Surrogate-model predictions

When a hexagonal YGa₂(101̄1)/cubic Pd(100) stack is calculated with ML-r2SCAN+rVV10, the work of separation (WoS) is 4 J/m^2.

When I4/mcm Co2B(101) on R-3m MgAl2Se4(0001) is calculated with ML-r2SCAN+rVV10 (remark: this method failed a lab check: work of separation), the work of separation (WoS) is 0.59 J/m^2.

When Pnma SrY2O4(001) on Cmcm Sr2Ta2O7(010) is calculated with ML-r2SCAN+rVV10, the work of separation (WoS) is 0.88 J/m^2.

We ran ML-r2SCAN+rVV10 on a cubic TiC(100)/hexagonal NbAu₂(101̄1) stack and found that its work of separation (WoS) is 2.3 J/m^2.

We ran ML-r2SCAN+rVV10 on a trigonal Ho₂O₂Se(011̄1)/rhombohedral RbNdS₂(101̄4) stack and found that its work of separation (WoS) is 0.61 J/m^2.

When a cubic Al(110)/monoclinic BaBiO₃(010) stack is calculated with ML-r2SCAN+rVV10 (remark: this method failed a lab check: work of separation), the work of separation (WoS) is 2.83 J/m^2.

When a cubic TbAs(100)/cubic Li₂AgSb(100) stack is calculated with ML-r2SCAN+rVV10 (remark: this method failed a lab check: work of separation), the work of separation (WoS) is 0.94 J/m^2.

When a cubic LaNi₂(111)/cubic HoTe(100) stack is calculated with ML-r2SCAN+rVV10, the work of separation (WoS) is 1.53 J/m^2.